Machine-learning estimates, not calculations

Calculations on Mg substituting for Si paired with the Na_i defect at nearest-neighbour distance in 4H-SiC with surrogate HSE06 (remark: shallow levels aren't counted) yield a ε(+1/0) above the valence band maximum of 0.28 eV.
Calculations on a carbon atom at an interstitial site next to a Fe_i interstitial in m-HfO2 with estimated HSE06 (remark: shallow levels aren't counted) yield a position of the -1/-2 level above the VBM of 4.08 eV.
Calculations on Cl at an interstitial site with Fe at a site normally held by Al as its nearest neighbour in α-Al2O3 with ML-estimated HSE06 (remark: shallow levels aren't counted) yield a transition level above valence band (0/-1) of 4.24 eV.
Calculations on Al replacing a Ga atom next to a Cu interstitial in zinc-blende GaAs in F-43m with ML-HSE06 (remark: shallow levels aren't counted) yield a thermodynamic +1/-1 level above the valence band of 1.33 eV.